A machine-learned model estimated all of the following values to approximate the stated functional; they are not calculations or measurements. Some random noise has been added.

This section concerns a substitutional carbon dopant paired with gold in an interstitial position in Si, whose pair binding energy (> 0 is attractive) for neutral pair from neutral constituents in ML-predicted HSE06 hybrid DFT is 0.6 eV.
In the ML-predicted HSE06 hybrid DFT description of Fe substituting for Si paired with Sr substituting for Ge in zinc-blende SiGe (modeled as an ordered alloy), the pairing energy (isolated defects minus complex) for neutral defects is 1.87 eV.
For a defect pair of a vanadium-on-germanium substitution and a lanthanum-on-silicon substitution in zinc-blende Si$_{0.5}$Ge$_{0.5}$ (F$\bar{4}$3m, no. 216, ordered alloy), the ML-predicted HSE06 hybrid DFT E$_{bind}$ (positive if bound) for neutral pair from neutral constituents is 3.39 eV.
Here the stepwise interstitial binding energy for a vacancy whose nearest neighbours include one Mg in diamond cubic Si (Fd-3m) with a single hafnium interstitial attached (remark: all defects neutral) is given by ML-predicted HSE06 hybrid DFT as 3.2 eV.
Next is Se on a lattice site next to F on a lattice site in diamond cubic elemental silicon (Fd-3m), where ML-predicted HSE06 hybrid DFT puts the binding energy E<sub>b</sub> (positive if bound) for neutral pair from neutral constituents at 2.21 eV.
The ML-predicted HSE06 hybrid DFT number for the attachment energy (one extra neutral interstitial joining a neutral cluster, positive if bound) of the complex formed when an extra zirconium atom between lattice sites joins a monovacancy with three Sn substituted in its first shell in diamond cubic elemental silicon is about 1.73 eV.
Q: What is the ML-predicted HSE06 hybrid DFT complex binding energy for neutral pair from neutral constituents (> 0 is attractive) for a Zr substitutional next to a B substitutional in α-Ge? A: 0.7 eV.
The neutral-interstitial binding energy for a single boron interstitial held at a vacancy decorated with two Bi on adjacent substitutional sites in diamond cubic Si (#227), according to ML-predicted HSE06 hybrid DFT, is about 5.10 eV.
